Machine-learning estimates, not calculations

ML-predicted hybrid DFT (HSE06) predicts that a beryllium–copper defect pair (Be_Si–Cu_i) in 4H-silicon carbide has a binding energy (positive if they attract) (Fermi level at the valence band's top) of 1.35 eV. surrogate hybrid DFT (HSE06) predicts that interstitial Na next to interstitial O in HfO2 in Pca21 has a binding energy (positive if they attract) (Na_i(+1) + O_i(-2) → Na_i–O_i(-1)) of 0.75 eV. ML-predicted hybrid DFT (HSE06) gives a hafnium–sodium defect pair (Hf_Ga–Na_i) in gallium(III) nitride (GaN) a binding energy (positive if they attract) (Fermi level at the valence band's top) of -0.38 eV. estimated hybrid DFT (HSE06) predicts that a copper–copper defect pair (Cu_i–Cu_i) in silicon (Si) has a binding energy (positive if they attract) (Cu_i(+1) + Cu_i(+1) → Cu_i–Cu_i(+2)) of -0.21 eV.